Estimates, from a fitted model

Columns: ML-estimated thermal conductivity [W/(m K)]; ML-estimated heat of formation [eV/at.]
Au₄GeBr₄: 0.357, -0.32
Cd₀.₆Mn₀.₄Te: 1.47, -0.50
Ca₅Sc₂O₆ (Pbam): 6.7, -3.1
SrCrO2 (R-3m): 3.95, -2.6
ZnAgBi: 20.3, -0.01
RuRh2: 112, 0.00
RbZr₃Cl₁₃: 0.92, -2.1
Yb2Er2Lu2Ge6S21: 1.36, -1.3
Mg0.0049Mn0.97Fe0.02Ni0.0001CO3: 4.59, -1.8
Rh₃Ni₃Sb₄: 15.7, -0.42
B₂BaC₅Ti₃: 18.0, -0.56
Al₀.₉₃B₁.₆S₀.₄: 20.4, -0.41
Nb₀.₁₉Ta₀.₈₁Se₂: 4.90, -0.9
Sr₂SeO₄: 1.73, -2.5
Lu2Sm2Er2Si6O21: 3.20, -3.5
Ti₀.₁₃Ta₀.₈₇C: 37.2, -0.77